Surrogate-model predictions

- Fm-3m Co2FeAl(110) on P63/mmc Tc(10-11): ML-r2SCAN+rVV10 work of separation 5.21 J/m²
- Pm-3m LuPd(111) on P-3m1 HfS2(0001): ML-r2SCAN+rVV10 (remark: this method failed a lab check: work of separation) work of separation 1.49 J/m²
- Fm-3m TiN(100) on R-3m B6P(10-11): ML-r2SCAN+rVV10 (remark: this method failed a lab check: work of separation) work of separation 1.78 J/m²
- Fm-3m Cs2TeCl6(110) on F-43m AlSb(110): ML-r2SCAN+rVV10 work of separation 0.74 J/m²
- Pnma NiSi(011) on P6222 TaGe2(10-10): ML-r2SCAN+rVV10 work of separation 3.42 J/m²
- Ga (010)–molybdenum disilicide-structured MoSi2 (101) interface: ML-r2SCAN+rVV10 (remark: this method has passed no lab check, and failed one on pairs that react) work of separation 2.34 J/m²
- BiNbO4 (010) [Pnna] on top of CdS (110) [F-43m]: ML-r2SCAN+rVV10 work of separation 0.5 J/m²
- Cr3C2 (001) [Pnma] on top of CuAlO2 (10-10) [P63/mmc]: ML-r2SCAN+rVV10 (remark: this method failed a lab check: work of separation) work of separation 1.61 J/m²
- MnPt (001) [P4/mmm] on top of BaO2 (001) [I4/mmm]: ML-r2SCAN+rVV10 (remark: this method failed a lab check: work of separation) work of separation 3.12 J/m²
- Be (0001) [P63/mmc] on top of Te (10-10) [P3121]: ML-r2SCAN+rVV10 (remark: this method failed a lab check: work of separation) work of separation 0.65 J/m²
- Fm-3m LaSe(100) on P63/mmc MoTe2(0001): ML-r2SCAN+rVV10 (remark: this method failed a lab check: work of separation) work of separation 0.77 J/m²
- AgLaOS (001) [P4/nmm] on top of ScPtSb (100) [F-43m]: ML-r2SCAN+rVV10 work of separation 1.51 J/m²
- TiB (101) [Pnma] on top of Nb2C (201) [Pnma]: ML-r2SCAN+rVV10 work of separation 6.52 J/m²
- AlF3 (11-20) [R-3c] on top of Sr2Nb2O7 (010) [Cmc21]: ML-r2SCAN+rVV10 work of separation 0.77 J/m²
- YSi (111) [Cmcm] on top of CeO2 (111) [Fm-3m]: ML-r2SCAN+rVV10 (remark: this method failed a lab check: work of separation) work of separation 2.01 J/m²
- TaP (103) [I41md] on top of Ag3AsS4 (010) [Pmn21]: ML-r2SCAN+rVV10 (remark: this method failed a lab check: work of separation) work of separation 1.11 J/m²
- LaH2 (110) [Fm-3m] on top of BaZrO3 (110) [Pm-3m]: ML-r2SCAN+rVV10 (remark: this method failed a lab check: work of separation) work of separation 1.41 J/m²
- Sr2Si (100) [Pnma] on top of Zr3GeO8 (001) [I-42m]: ML-r2SCAN+rVV10 work of separation 1 J/m²
- LuRh2 (110) [Fd-3m] on top of AlN (11-20) [P63mc]: ML-r2SCAN+rVV10 (remark: this method failed a lab check: work of separation) work of separation 2.45 J/m²
- YNi2 (100) [Fd-3m] on top of Si2CN4 (100) [Aea2]: ML-r2SCAN+rVV10 (remark: this method failed a lab check: work of separation) work of separation 2.05 J/m²
- P2O5 (100) [Pnma] on top of SiO2 (001) [P41212]: ML-r2SCAN+rVV10 work of separation 0.81 J/m²
- ZrB2 (10-11) [P6/mmm] on top of VN (100) [Fm-3m]: ML-r2SCAN+rVV10 work of separation 2.72 J/m²
- Ni(001) on V-ended V3Si(001) (A15 structure): ML-r2SCAN+rVV10 (remark: this method has passed no lab check, and failed one on pairs that react) work of separation 5.02 J/m²
- AlSb (110) [F-43m] on top of CuGaSe2 (110) [I-42d]: ML-r2SCAN+rVV10 work of separation 0.62 J/m²